Machine-learning estimates, not calculations

Within ML-estimated r²SCAN+rVV10, NdSe(100) [Fm-3m] on top of TiC(100) [Fm-3m] is found to have a separation work of 1.59 J m⁻². Within ML-estimated r²SCAN+rVV10, Pd7Se2(10-1) [P2_1/c] on top of BiGaO3(001) [Pcca] (remark: this method failed a lab check: work of separation) is found to have a separation work of 1.01 J m⁻². BaAgP(0001) [P6_3/mmc] on top of MgTe(10-10) [P6_3mc] was studied in ML-estimated r²SCAN+rVV10, where its separation work equals 0.96 J m⁻². Within ML-estimated r²SCAN+rVV10, CaGeN2(110) [I-42d] on top of InN(10-10) [P6_3mc] is found to have a separation work of 1.27 J m⁻². Within ML-estimated r²SCAN+rVV10, C2/c SrSiO3(100) on Ima2 Ca2Al2O5(010) is found to have a separation work of 1.11 J m⁻². Within ML-estimated r²SCAN+rVV10, Mg2Sn(110) [Fm-3m] on top of TlBiTe2(10-14) [R-3m] is found to have a separation work of 0.92 J m⁻². Within ML-estimated r²SCAN+rVV10, Co3O4(110) [Fd-3m] on top of BAsO4(100) [I-4] is found to have a separation work of 0.98 J m⁻². ZrW2(111) [Fd-3m] on top of Mg(0001) [P6_3/mmc] was studied in ML-estimated r²SCAN+rVV10, where its separation work equals 3.54 J m⁻². Within ML-estimated r²SCAN+rVV10, Pm-3m TiRu(100) on Fm-3m La(111) is found to have a separation work of 3.89 J m⁻². Within ML-estimated r²SCAN+rVV10, Na(100) [Im-3m] on top of ScAs(100) [Fm-3m] is found to have a separation work of 0.67 J m⁻². MoTe2(0001) [P6_3/mmc] on top of InS(010) [Pnnm] was studied in ML-estimated r²SCAN+rVV10, where its separation work equals 0.29 J m⁻². WSi2(001) [I4/mmm] on top of CaO2(001) [I4/mmm] was studied in ML-estimated r²SCAN+rVV10 (remark: this method failed a lab check: work of separation), where its separation work equals 4.99 J m⁻². Within ML-estimated r²SCAN+rVV10, TiAl3(112) [I4/mmm] on top of Ti2GaC(0001) [P6_3/mmc] is found to have a separation work of 3.95 J m⁻². SrZn2As2(0001) [P-3m1] on top of Rb2Se(111) [Fm-3m] was studied in ML-estimated r²SCAN+rVV10, where its separation work equals 0.38 J m⁻². Pt(001) in contact with Mo-terminated Mo3Si(110) (A15 type) was studied in ML-estimated r²SCAN+rVV10 (remark: this method has passed no lab check, and failed one on pairs that react), where its ideal work of separation (W_sep) equals 5.58 J m⁻². Within ML-estimated r²SCAN+rVV10, P-6m2 MoP(10-10) on P212121 GeF2(011) (remark: this method failed a lab check: work of separation) is found to have a separation work of 0.37 J m⁻². Within ML-estimated r²SCAN+rVV10, Pnnm InS(101) on P63mc GaN(10-10) is found to have a separation work of 1.4 J m⁻². Within ML-estimated r²SCAN+rVV10, Ce(001) in contact with LaAlO3(11−20) (rhombohedral perovskite type) (remark: this method failed a lab check: a work of adhesion's change between two substrates) is found to have an ideal work of separation (W_sep) of 2.06 J m⁻². NdOCl(001) [P4/nmm] on top of TiCoSb(110) [F-43m] was studied in ML-estimated r²SCAN+rVV10, where its separation work equals 0.63 J m⁻². Within ML-estimated r²SCAN+rVV10, Ba2Nb5O9(001) [P4/mmm] on top of CuBSe2(101) [I-42d] (remark: this method failed a lab check: work of separation) is found to have a separation work of 0.94 J m⁻². LaPt2(111) [Fd-3m] on top of Ti2GaN(0001) [P6_3/mmc] was studied in ML-estimated r²SCAN+rVV10, where its separation work equals 3.43 J m⁻². NbRu(101) [P4/mmm] on top of KLaTe2(0001) [R-3m] was studied in ML-estimated r²SCAN+rVV10 (remark: this method failed a lab check: work of separation), where its separation work equals 0.35 J m⁻². Within ML-estimated r²SCAN+rVV10, P-3m1 Sm2O2S(01-11) on P63/mmc GaSe(0001) is found to have a separation work of 0.31 J m⁻². Within ML-estimated r²SCAN+rVV10, SrPd2(100) [Fd-3m] on top of MoSi2(110) [I4/mmm] is found to have a separation work of 2.73 J m⁻². P4/n SrBr2(100) on P63/mmc YCuO2(10-10) was studied in ML-estimated r²SCAN+rVV10, where its separation work equals 1.07 J m⁻². Within ML-estimated r²SCAN+rVV10, Pm-3m Cu3Au(110) on I-42d CuInTe2(110) (remark: this method failed a lab check: work of separation) is found to have a separation work of 1.6 J m⁻². Hf2Ge(211) [I4/mcm] on top of RuAl(100) [Pm-3m] was studied in ML-estimated r²SCAN+rVV10, where its separation work equals 5.43 J m⁻². YSi(001) [Cmcm] on top of Rh(111) [Fm-3m] was studied in ML-estimated r²SCAN+rVV10, where its separation work equals 3.75 J m⁻². Within ML-estimated r²SCAN+rVV10, Be(0001) in contact with TaN-terminated TaN(10−11) (tungsten carbide structure) (remark: this method has passed no lab check, and failed one on pairs that react) is found to have an ideal work of separation (W_sep) of 3.37 J m⁻². Within ML-estimated r²SCAN+rVV10, I4/mmm ZrAl3(101) on P4/mmm TiAl(001) is found to have a separation work of 3.58 J m⁻². Ti(10-11) [P6_3/mmc] on top of RbDyO2(10-14) [R-3m] was studied in ML-estimated r²SCAN+rVV10 (remark: this method failed a lab check: work of separation), where its separation work equals 1.9 J m⁻². Within ML-estimated r²SCAN+rVV10, P4/nmm PrOCl(001) on F-43m CdTe(100) is found to have a separation work of 0.21 J m⁻².